# Estimates from a network trained on simulations for possibly hypothetical materials

Y2Co2Se [P4/mmm]; ML-DFT-r2SCAN; longitudinal elastic wave velocity (vl) 4.73 km s⁻¹